Machine-learning estimates, not calculations

Calculations on an interstitial Cu atom adjacent to Ta occupying one Hf site in monoclinic HfO2 in P21/c with ML-estimated HSE06 yield a defect-pair binding energy for Ta_Hf(0) + Cu_i(-1) → Ta_Hf–Cu_i(-1) of 0.52 eV.

Calculations on substitutional Pd on the Si site next to a single C atom replacing Si in diamond cubic Si in Fd-3m with ML-HSE06 yield a binding energy when E_F lies at the valence band's top of 0.21 eV.